Crystal, Symmetry, Method, CIE 1976 lightness
La-Y-Mg-Ni compound LaYMgNi, "F4̄3m, #216", ML-DFT-r2SCAN, 77
Sr-Y-Ag compound Sr₂YAg₃, "P4/mmm, #123", ML-DFT-r2SCAN, 71
CdHfAsP, "R3m, #160", ML-DFT-r2SCAN, 71
TiPd6Cr2, C2/m, ML-DFT-r2SCAN, 82
Sc₈Mn₃O₃N, "R3̄m, #166", ML-DFT-r2SCAN, 71
Ca5Ag4Zn, P4/mmm, ML-DFT-r2SCAN, 82
Zr6PN5, C2/m, ML-DFT-r2SCAN, 91
Hf-Al-Co-Pd compound Hf₅Al₆CoPd₃, "R3̄m, #166", ML-DFT-r2SCAN, 78
chromium hafnium selenide CrHf₄Se₈, "R3̄m, #166", ML-DFT-r2SCAN, 60
Ta-Zr-Pd-Cu compound TaZrPdCu, "Amm2, #38", ML-DFT-r2SCAN, 79
Ti-Al compound TiAl₇, "P4/nmm, #129", ML-DFT-r2SCAN, 87
Sc-Pt-Ga compound Sc₂PtGa₈, "P4/mmm, #123", ML-DFT-r2SCAN, 83
YNbCo, Pbcm, ML-DFT-r2SCAN, 79
nickel silver antimonide NiAgSb₂, "R3̄, #148", ML-DFT-r2SCAN, 83
Zr-Fe-Ni-Rh compound ZrFe₆Ni₂₈Rh₃, "Pbam, #55", ML-DFT-r2SCAN, 85
ScZr2Zn, Pmma, ML-DFT-r2SCAN, 80
Ca-Ag-Fe compound Ca₂AgFe, "R3̄m, #166", ML-DFT-r2SCAN, 81
La-Cu-Pt compound La₂Cu₇Pt₃, "P2/m, #10", ML-DFT-r2SCAN, 79
strontium palladium phosphide SrPd₈P₂, "C2/m, #12", ML-DFT-r2SCAN, 79
Ni₅Ge₂Rh, "P4̄m2, #115", ML-DFT-r2SCAN, 83
TiMn3Al2, P4/mmm, ML-DFT-r2SCAN, 76
gallium iridium tungsten carbide GaIr₃W₈C₆, "P4/nmm, #129", ML-DFT-r2SCAN, 80
La-Fe compound La₃Fe₁₁, "Immm, #71", ML-DFT-r2SCAN, 79
ScCoIrAl, F-43m, ML-DFT-r2SCAN, 76
Co-Ru-Sn compound Co₃Ru₄Sn, "Pmmm, #47", ML-DFT-r2SCAN, 85
lanthanum gallium antimonide La₂Ga₃Sb₅, "Ibam, #72", ML-DFT-r2SCAN, 80
V-Mo-Cr compound V₂Mo₅Cr, "Pbam, #55", ML-DFT-r2SCAN, 82
Hf₅Mg₂ScIn₆Ir₆, "Cm, #8", ML-DFT-r2SCAN, 75
zirconium ruthenium nickel boride ZrRu₂NiB, "P4/mmm, #123", ML-DFT-r2SCAN, 78
In3Ga2Sn2, C2/m, ML-DFT-r2SCAN, 93
erbium copper germanide ErCu₄Ge₂, "Cmmm, #65", ML-DFT-r2SCAN, 77
Hf-Mg-Al-Pd compound Hf₂Mg₂AlPd₃, "P6̄m2, #187", ML-DFT-r2SCAN, 75